HgLiKS$_2$ (P3$_1$12, #151) was studied in ML-r²SCAN + spin-orbit coupling, where its r2SCAN gap with the coupling equals 2.1 eV. Within ML-r²SCAN + spin-orbit coupling, MoNCl3 (P-1) is found to have a r2SCAN gap with the coupling of 1.9 eV. Within ML-r²SCAN + spin-orbit coupling, sodium trisulfide (Na$_2$S$_3$) (Cm, #8) is found to have a r2SCAN gap with the coupling of 1.6 eV. Within ML-r²SCAN + spin-orbit coupling, euclase (BeAlSiO$_5$H) is found to have a r2SCAN gap with the coupling of 6.5 eV. CrCaBa$_2$N$_4$ (Pmmn, #59) was studied in ML-r²SCAN + spin-orbit coupling, where its r2SCAN gap with the coupling equals 1.3 eV. Within ML-r²SCAN + spin-orbit coupling, Au$_2$Zn$_2$O$_3$ (C2/c, #15) is found to have a r2SCAN gap with the coupling of 0.4 eV. Ra2SrGd6O12 (P-6m2) was studied in ML-r²SCAN + spin-orbit coupling, where its r2SCAN gap with the coupling equals 3.3 eV. Within ML-r²SCAN + spin-orbit coupling, Mg$_2$TeS$_4$ (Fdd2, #43) is found to have a r2SCAN gap with the coupling of 1.3 eV.